Approximate values from a learned model for real and hypothetical materials (not first-principles results).

With ML-r²SCAN, we obtain for Ga5O3N3 [Pmm2] an energy separation ΔE to the next valence band of 0.465 eV. Calculations on KLiPb3O6 [I4/mmm] (at 300 K) with ML-r²SCAN yield a phononic thermal diffusivity of 0.76 mm²/s. Calculations on RbCdBr3 [P63cm] with ML-r²SCAN+U+rVV10 and HSE06 yield a largest energy harvesting figure of merit e_31,f²/ε of 0.14 GPa. Calculations on SrGa2O4 [P2_1/m] (at 300 K) with ML-r²SCAN+U yield a median free path of the heat carriers of 42 nm. With ML-r²SCAN, we obtain for Ti2CoPt9 [P4/mmm] a magnetization of 0.031 T. Calculations on Sr3Zr3TeO5 [P4/mmm] with ML-r²SCAN yield a max. plasma freq. of 2.75 eV. Calculations on HfCo2Al [P4/mmm] with ML-r²SCAN yield a lowest plasmon energy ħω_pl of 17.7 eV. With ML-r²SCAN+rVV10, we obtain for glassy HfO2-B2O3 (molar ratio 72.6:27.4) (remark: a learned potential made the glass) an average cation CN of 5.14.